Machine-learning estimates for possibly hypothetical materials (not calculations).

ML-r²SCAN+rVV10 gives amorphous (ZnO)0.651(In2O3)0.163(GeO2)0.186 (remark: a learned potential made the glass) a density ρ of 5.8 g/cm³.

ML-r²SCAN+U gives monoclinic Mn3WNa4O8 [C2/m] a ΔE_f of -2.1 eV atom⁻¹.

ML-r2SCAN meta-GGA gives Sc3Al2 [P42/mnm] an estimated VBM–CBM gap of 0.0 eV.

ML-r2SCAN meta-GGA predicts that AgGe2P3 [Cc] has a rigidity modulus of 41 GPa.